Estimated by a model fitted to DFT

- ordered zincblende In<sub>0.5</sub>Ga<sub>0.5</sub>As (P-4m2), diffusion of As-site F via As vacancies, 1+ charge state: ML-estimated DFT-r2SCAN migration barrier 2.35 eV
- rocksalt titanium carbide (Fm-3m), diffusion of C-site Ge via C vacancies: ML-DFT-r2SCAN migration barrier 4.46 eV
- bixbyite indium oxide (Ia-3), Ta interstitial migration, 3+ charge state: ML-predicted DFT-r2SCAN migration barrier 1.81 eV
- zincblende boron arsenide (F-43m), H interstitial migration, 1- charge state: ML-estimated DFT-HSE06 migration barrier 1.28 eV